Estimated by a model fitted to DFT

| Crystal | Symmetry | System | Method | Remark | Transition level below conduction band (+1/-1) [eV] |
|---|---|---|---|---|---|
| cubic Y2O3 | Ia-3 | F on O's site next to In on Y's site | ML-HSE06 | shallow levels aren't counted | 0.96 |
| silicon (Si) | - | silicon self-interstitial next to nitrogen in an interstitial position (Si_i–N_i) | ML-HSE06 | shallow levels aren't counted | 0.05 |